Surrogate-model predictions

1. bixbyite indium(III) oxide, germanium replacing indium complexed with lithium replacing indium: ML-estimated HSE06 (remark: shallow levels aren't counted) (+/0) thermodynamic transition level above the valence band edge 0.79 eV